crystal  symmetry  case  functional  remark  result
Ga<sub>2</sub>PTe  P-3m1, #164  Va<sub>P</sub> defect  ML-DFT-HSE06  further charges may be stable  (0/1-) charge transition level above the VBM 0.19 eV
Mo<sub>3</sub>BeSe<sub>4</sub>  P1, #1  -  ML-r²SCAN+rVV10  without LO-TO splitting  ω<sub>max</sub>(Γ) 542 cm^-1